{"formula": "amorphous In₂₇.₁Si₇.₉Zn₄.₃O₆₀.₇", "xc": "ML-r2SCAN+rVV10", "remark": "a learned potential made the glass", "average number of nearest neighbors per cation": 5.16}
{"formula": "Rb₂PdTe₂S₄", "sg": "No. 69", "xc": "ML-r2SCAN + SOC", "conduction-band spin-splitting constant α [eV Å]": 0.0000}